Estimated by a model fitted to DFT

Q: What does ML-HSE06 give for the nearest-neighbour configuration of the Nb_Zn substitutional defect and Si substituting for Zn in sphalerite ZnSe (remark: shallow levels aren't counted)?
A: The thermodynamic +3/+2 level above the valence band is 1.2 eV.

Q: What does estimated HSE06 give for an extra, interstitial aluminum atom beside beryllium substituting for aluminum in θ-Al2O3 (C2/m) (remark: shallow levels aren't counted)?
A: The transition level below conduction band (+2/0) is 1.13 eV.

Task: estimate the ML-estimated HSE06 result for interstitial nitrogen diffusion in SnO (P4/nmm) (tetragonal, charge 0).
Answer: kinetic barrier to long-range diffusion 1.41 eV

Q: What does estimated r2SCAN give for the interstitial Cu atom [+2] in 3C-SiC?
A: The long-range migration barrier is 1.89 eV.

Q: What does ML-estimated HSE06 give for a Li interstitial next to a Li atom at an interstitial site in alpha-quartz SiO2?
A: The binding energy (attraction positive) for Li_i(-1) + Li_i(+1) → Li_i–Li_i(0) is 2.42 eV.

Q: What does ML-HSE06 give for a complex of P in place of one Hf atom and a Sc atom occupying a Hf site in HfO2 (Pca21)?
A: The defect-pair binding energy for P_Hf(+1) + Sc_Hf(-1) → P_Hf–Sc_Hf(0) is 0.36 eV.

Q: What does estimated HSE06 give for the Mn_Al substitutional defect with As occupying one N site as its nearest neighbour in w-AlN?
A: The pair binding energy at total charge +2 is 1.31 eV.

Task: estimate the ML-estimated HSE06 result for the Mn_Ga-P_N complex in wurtzite GaN (P63mc) (remark: shallow levels aren't counted).
Answer: 0/-1 level relative to the VBM 2.12 eV

Task: estimate the estimated r2SCAN result for Sb on Ta moving with a neighbouring V_Ta in WC-type TaN.
Answer: kinetic barrier to long-range diffusion 3.5 eV

Q: What does estimated HSE06 give for the 1NN complex of the F-on-O substitution with Cl at a site normally held by O in wurtzite BeO (remark: shallow levels aren't counted)?
A: The energy of the 0/-2 transition above the valence band top is 8.21 eV.

Task: estimate the ML-estimated HSE06 result for the 1NN complex of C occupying one S site with a single Be atom replacing Zn in zinc-blende ZnS.
Answer: binding energy for Be_Zn(0) + C_S(-2) → Be_Zn–C_S(-2) 0.04 eV

Q: What does ML-estimated HSE06 give for S on F's site next to a vacancy of Ca in fluorite CaF2 (remark: shallow levels aren't counted)?
A: The charge transition level (+4/+3) below the conduction band minimum is 8.71 eV.

Task: estimate the estimated HSE06 result for P on Ge's site next to interstitial Cl in diamond-cubic Ge (Fd-3m) (remark: shallow levels aren't counted).
Answer: ε(+2/+1) measured down from the conduction band edge 0.48 eV

Task: estimate the surrogate HSE06 result for Br on O's site next to a vacancy of Zn in crystalline InGaZnO4, with Ga and Zn ordered in rows (remark: shallow levels aren't counted).
Answer: E_C − ε(+3/+1) 2.17 eV

Q: What does ML-HSE06 give for Ge on Sn moving with a neighbouring V_Sn in the -4 charge state in SnO2 (rutile)?
A: The activation energy for migration is 2.39 eV.

Task: estimate the ML-predicted HSE06 result for the Br_S substitutional defect directly beside interstitial S in tungstenite (WS2) (P63/mmc).
Answer: energy gain upon Br_S(+1) + S_i(0) → Br_S–S_i(+1) -0.06 eV

Task: estimate the ML-estimated r2SCAN result for Ge(i)^+2 in LaAlO3 (rhombohedral).
Answer: migration barrier 1.39 eV

Q: What does surrogate HSE06 give for Al substituting for Zn paired with a S atom occupying an O site in zincite (ZnO)?
A: The binding energy for E_F pinned at the conduction band's bottom is -0.33 eV.

Task: estimate the surrogate HSE06 result for S in place of one Ge atom next to a H atom at an interstitial site in SiGe, ordered as zinc blende (the real alloy is random) (remark: shallow levels aren't counted).
Answer: E(+1/0) − E_VBM 1.04 eV

Task: estimate the surrogate HSE06 result for the nearest-neighbour pair of a single S vacancy and N substituting for S in 2H-MoS2 (P63/mmc) (remark: shallow levels aren't counted).
Answer: ε(+1/0) referenced to the valence band edge 0.25 eV

Q: What does ML-predicted HSE06 give for a complex of an interstitial Si atom and an extra Li atom between lattice sites at nearest-neighbour separation in silicon (remark: shallow levels aren't counted)?
A: The 0/-1 thermodynamic level (from VBM) is 0.88 eV.

Q: What does ML-predicted HSE06 give for an In atom occupying a La site paired with a N atom occupying an O site in hexagonal La2O3?
A: The pair binding energy (In_La(0) + N_O(-1) → In_La–N_O(-1)) is 0.32 eV.

Task: estimate the ML-HSE06 result for the nearest-neighbour pair of C occupying one Al site and N at a site normally held by As in zinc-blende AlAs (remark: shallow levels aren't counted).
Answer: transition level above valence band (-1/-3) 2.09 eV

Task: estimate the ML-HSE06 result for Si on Y's site next to interstitial Ni in bixbyite Y2O3.
Answer: binding energy for Si_Y(+1) + Ni_i(0) → Si_Y–Ni_i(+1) 1.08 eV